Estimates, from a fitted model

# ML-estimated fundamental band gap [electron volts]; ML-estimated formation energy [eV atom⁻¹]; ML-estimated bulk modulus B [GPa]; ML-estimated shear modulus [GPa]; ML-estimated volume per atom [Å³]
SrMo₆O₈ is 0.74 -1.90 148 69 12.3
KNi₂Se₃ is 0.69 -0.62 29.6 13.2 23
Cu2Hg0.45Cd0.55SnS4 is 1.06 -0.46 66 24.0 21
Bi₄MnSe₇ is 0.33 -0.39 38.0 19.3 27
Cs₄Li₉(SbS₃)₄ is 2.79 -1.15 19.7 11.1 25
CdPt₀.₁O₀.₉ is 1.98 -1.24 139 40.5 14.1
CsNdCdS₃ is 3.12 -1.67 28.9 16.6 29
Sr0.99Ba0.01GeS3 is 3.04 -1.31 38.1 19.4 25